Machine-learning estimates, not calculations

Q: What does ML-predicted r2SCAN+rVV10 give for SrGa4(101) on a BaZnF4(010) substrate (remark: this method failed a lab check: work of separation)?
A: The work of separation is 0.88 J/m².

Q: What does ML-predicted r2SCAN+rVV10 give for LaRu2(111) on a TlBiTe2(01-12) substrate (remark: this method failed a lab check: work of separation)?
A: The work of separation is 2.04 J/m².

Task: estimate the ML-predicted r2SCAN+rVV10 result for Pb(111) on layered boron nitride-structured BN(0001) (remark: this method failed its lab check).
Answer: work of separation 0.32 J/m²

Task: estimate the ML-predicted r2SCAN+rVV10 result for Cu6Sn5(110) on a LiI(100) substrate (remark: this method failed a lab check: work of separation).
Answer: work of separation 0.41 J/m²